Estimated by a model fitted to DFT

At the ML-predicted r²SCAN+rVV10 level, the BiOBr(001)/MgAs$_{4}$(101) interface shows a work of separation of 0.32 J/m².
At the ML-predicted r²SCAN+rVV10 level, the YInO$_{3}$(10$\bar{1}$0)/cubic CdSe(100) interface shows a work of separation of 1.1 J/m².
At the ML-predicted r²SCAN+rVV10 level, the Ti$_{3}$Al(10$\bar{1}$0)/MgF$_{2}$(101) interface (remark: this method failed a lab check: work of separation) shows a work of separation of 1.66 J/m².
According to ML-predicted r²SCAN+rVV10, P63/mmc Cr2AlC(0001) on Cmcm CsCuO(110) (remark: this method failed a lab check: work of separation) has a work of separation of 0.74 J/m².
At the ML-predicted r²SCAN+rVV10 level, the Zr(0001)/FeNi(001) interface shows a work of separation of 3.88 J/m².
At the ML-predicted r²SCAN+rVV10 level, the Ag$_{2}$O(100)/TiO$_{2}$(100) (P4$_{2}$/mnm) interface shows a work of separation of 1.35 J/m².
According to ML-predicted r²SCAN+rVV10, the Y$_{2}$C(0001)/NbAs(001) interface has a work of separation of 2.75 J/m².
At the ML-predicted r²SCAN+rVV10 level, the LaPt$_{2}$(110)/NaYS$_{2}$(10$\bar{1}$4) interface (remark: this method failed a lab check: work of separation) shows a work of separation of 1.36 J/m².
According to ML-predicted r²SCAN+rVV10, the RbH(100)/Si(100) interface has a work of separation of 0.76 J/m².
According to ML-predicted r²SCAN+rVV10, the LaNi$_{2}$(100)/V$_{3}$Sb(110) interface has a work of separation of 3.9 J/m².
At the ML-predicted r²SCAN+rVV10 level, the IrGe(001)/Ta$_{2}$AlC(0001) interface shows a work of separation of 4.46 J/m².
According to ML-predicted r²SCAN+rVV10, P-3m1 Ba5Nb4O15(0001) on Pm-3m CsCl(110) has a work of separation of 0.44 J/m².